Surrogate-model predictions

With ML-predicted r2SCAN+rVV10, we obtain for a film of thallium antimony telluride (0001) on zinc telluride (111)A a work of interfacial separation of 0.3 J m-2. With ML-predicted r2SCAN+rVV10, we obtain for a film of Cu2CdGeTe4 (001) on Fe3Al2Si3 (001) a work of interfacial separation of 2 J m-2. With ML-predicted r2SCAN+rVV10, we obtain for AgMg(110) on OsO2(110) (rutile structure) (remark: this method has passed no lab check, and failed one on pairs that react) a work of separation (WoS) of 2.44 J m-2. Calculations on Pm-3m TmAu(110) on P-62m Pd2Ge(10-10) with ML-predicted r2SCAN+rVV10 yield a work of interfacial separation of 3.02 J m-2. With ML-predicted r2SCAN+rVV10, we obtain for a film of PrPt2 (111) on YRh2 (111) a work of interfacial separation of 4.24 J m-2. With ML-predicted r2SCAN+rVV10, we obtain for a film of erbium (0001) on calcium fluoride (111) (remark: this method failed a lab check: work of separation) a work of interfacial separation of 0.74 J m-2. Calculations on Fm-3m PaN(111) on Cmcm SnSe(010) with ML-predicted r2SCAN+rVV10 (remark: this method failed a lab check: work of separation) yield a work of interfacial separation of 2.39 J m-2. With ML-predicted r2SCAN+rVV10, we obtain for P63/mmc Be(0001) on I4/mcm W2B(211) a work of interfacial separation of 4.26 J m-2.